{"formula": "Ti2Pd in contact with diamond(001)", "xc": "ML-r2SCAN with HSE06 band edges", "remark": "this method failed a lab check", "n-type Schottky barrier height [eV]": 3.69}
{"formula": "YRh2 in contact with Si(111), with segregated Ba", "xc": "ML-r2SCAN with HSE06 band edges", "remark": "this method failed a lab check", "n-type Schottky barrier height [eV]": 0.54}
{"formula": "HfPd3 in contact with InGaP2(110)", "xc": "ML-r2SCAN with HSE06 band edges", "remark": "this method failed a lab check", "n-type Schottky barrier height [eV]": 0.84}
{"formula": "Ta2AlC in contact with Ge(001)", "xc": "ML-r2SCAN with HSE06 band edges", "remark": "this method failed a lab check", "n-type Schottky barrier height [eV]": 0.45}
{"formula": "Cd on AlN(10-10)", "xc": "ML-r2SCAN with HSE06 band edges", "remark": "this method failed a lab check", "n-type Schottky barrier height [eV]": 2.77}
{"formula": "LaOs2 in contact with H-terminated diamond(111)", "xc": "ML-r2SCAN with HSE06 band edges", "remark": "this method failed a lab check", "n-type Schottky barrier height [eV]": 3.28}
{"formula": "Ti3Au in contact with diamond(001)", "xc": "ML-r2SCAN with HSE06 band edges", "remark": "this method failed a lab check", "n-type Schottky barrier height [eV]": 3.80}
{"formula": "Rh3Se8 in contact with diamond(110)", "xc": "ML-r2SCAN with HSE06 band edges", "remark": "this method failed a lab check", "n-type Schottky barrier height [eV]": 3.70}
{"formula": "ErGa3 in contact with SiGe(001)", "xc": "ML-r2SCAN with HSE06 band edges", "remark": "this method failed a lab check; 4f levels left out", "n-type Schottky barrier height [eV]": 0.39}
{"formula": "VCoSi in contact with Si(110), with segregated Ga", "xc": "ML-r2SCAN with HSE06 band edges", "remark": "this method failed a lab check", "n-type Schottky barrier height [eV]": 0.54}
{"formula": "Zr2Si in contact with 3C-SiC(001)", "xc": "ML-r2SCAN with HSE06 band edges", "remark": "this method failed a lab check", "n-type Schottky barrier height [eV]": 0.46}
{"formula": "La2Ni3 on Si(001), with segregated Cl", "xc": "ML-r2SCAN with HSE06 band edges", "remark": "this method failed a lab check", "n-type Schottky barrier height [eV]": 0.36}
{"formula": "YIn in contact with AlGaN2(10-10)", "xc": "ML-r2SCAN with HSE06 band edges", "remark": "this method failed a lab check", "n-type Schottky barrier height [eV]": 1.84}
{"formula": "Nb3Te in contact with β-Ga2O3(100)", "xc": "ML-r2SCAN with HSE06 band edges", "remark": "this method failed a lab check", "n-type Schottky barrier height [eV]": 0.37}
{"formula": "ZrAl3 on SiGe(110)", "xc": "ML-r2SCAN with HSE06 band edges", "remark": "this method failed a lab check", "n-type Schottky barrier height [eV]": 0.57}
{"formula": "PdSi in contact with GaN(000-1)", "xc": "ML-r2SCAN with HSE06 band edges", "remark": "this method failed a lab check", "n-type Schottky barrier height [eV]": 0.78}
{"formula": "ScPd2Ga in contact with InP(001)", "xc": "ML-r2SCAN with HSE06 band edges", "remark": "this method failed a lab check", "n-type Schottky barrier height [eV]": 0.18}
{"formula": "HfCo2 in contact with AlGaN2(10-10)", "xc": "ML-r2SCAN with HSE06 band edges", "remark": "this method failed a lab check", "n-type Schottky barrier height [eV]": 1.73}
{"formula": "Sc3Si5 in contact with AlGaN2(10-10)", "xc": "ML-r2SCAN with HSE06 band edges", "remark": "this method failed a lab check", "n-type Schottky barrier height [eV]": 1.51}
{"formula": "ScIr in contact with 6H-SiC(000-1)", "xc": "ML-r2SCAN with HSE06 band edges", "remark": "this method failed a lab check", "n-type Schottky barrier height [eV]": 1.53}
{"formula": "NbNi3 on Si(001), with segregated B", "xc": "ML-r2SCAN with HSE06 band edges", "remark": "this method failed a lab check", "n-type Schottky barrier height [eV]": 0.56}
{"formula": "Hf3Ge2 in contact with 6H-SiC(000-1)", "xc": "ML-r2SCAN with HSE06 band edges", "remark": "this method failed a lab check", "n-type Schottky barrier height [eV]": 0.95}
{"formula": "BaSi in contact with diamond(001)", "xc": "ML-r2SCAN with HSE06 band edges", "remark": "this method failed a lab check", "n-type Schottky barrier height [eV]": 4.04}
{"formula": "MgIn in contact with AlN(0001)", "xc": "ML-r2SCAN with HSE06 band edges", "remark": "this method failed a lab check", "n-type Schottky barrier height [eV]": 2.51}